According to ML-DFT-r2SCAN, CoN4SiW in P21 has an E_f of -0.5 eV per atom.
According to ML-DFT-r2SCAN, AlCa3GaMgSe10Zn3 in P-421m has an electronic dielectric permittivity εel (r2SCAN meta-GGA) of 5.8.
At the ML-DFT-r2SCAN level, PdSb2O6 in Pmna shows an electronic dielectric constant of 5.0.
At the ML-DFT-r2SCAN level, GaIrMg5Pt5 in Imm2 shows a bulk modulus B0 of 149 GPa.